Task: estimate the ML-r2SCAN+rVV10 result for monoclinic Tb₂CuSbSe₄S₂ in No. 4.
Answer: c-axis electron effective mass 0.66 m_e

Q: What does ML-r2SCAN meta-GGA give for cubic Mg₂ZrNi in No. 221?
A: The ε″ (interband, 5 eV) is 6.29.

Task: estimate the ML-r2SCAN meta-GGA result for hexagonal V₃Pt in No. 187.
Answer: reflectance at 650 nm 65.1 %

Q: What does ML-r2SCAN + SOC give for triclinic LiNiRhF₆ in No. 1?
A: The valence-band spin-splitting coefficient α is 0.0825 eV Å.

Q: What does ML-r2SCAN meta-GGA give for monoclinic Sm₆YZr₄Ru₂Rh₅ in No. 12?
A: The elastic tensor component C33 is 123 GPa.

Q: What does ML-r2SCAN+rVV10 give for triclinic MgCd₂ZnS₄ in No. 1 (at 300 kelvin)?
A: The lattice heat conductivity is 7.3 W m⁻¹ K⁻¹.

Task: estimate the ML-r2SCAN + SOC result for Fr2AgRhCl6 in Fm-3m.
Answer: valence-band spin-splitting coefficient α 0.0000 eV Å

Task: estimate the ML-r2SCAN+rVV10 result for Sr2Ag2SbAs in P-6m2.
Answer: transverse wave speed cT 2.25 km s⁻¹

Q: What does ML-r2SCAN meta-GGA give for hexagonal LaInS₂ in No. 194?
A: The Eg (r2SCAN, no SOC) is 1.65 eV.

Task: estimate the ML-r2SCAN+rVV10 result for trigonal Ta₂NiSe₆ in No. 164.
Answer: spin polarization of the density of states at the Fermi level 9 %

Task: estimate the ML-r2SCAN meta-GGA result for tetragonal NiRh₅Mg₄ in No. 123.
Answer: Im(ε) at 633 nm 15.4

Task: estimate the ML-r2SCAN meta-GGA result for tetragonal Pt₂Si in No. 129.
Answer: ε″ (interband, 1 eV) 27.7

Task: estimate the ML-HSE06, of the electrons alone, at long wavelengths result for hexagonal La₄MgSi₃O₁₃ in No. 173.
Answer: birefringence Δn 0.014

Q: What does ML-r2SCAN meta-GGA give for triclinic Mg₂(AsO₄)(OH) in No. 2?
A: The ionic dielectric constant ε_ion is 3.74.

Q: What does ML-r2SCAN meta-GGA give for orthorhombic ZnSnSbP in No. 24 (at 300 kelvin)?
A: The constant-volume heat capacity is 1.45 MJ/(m³ K).

Task: estimate the ML-r2SCAN meta-GGA result for monoclinic Na₂HgGeSe₂S₂ in No. 5.
Answer: wavenumber of the most intense infrared band 316 cm^-1